Estimated by a model fitted to DFT

estimated HSE06 run on monoclinic HfO2 (P21/c), Hf monovacancy directly beside the Hf vacancy (remark: shallow levels aren't counted) finished: transition level above valence band (-2/-3) = 2.19 eV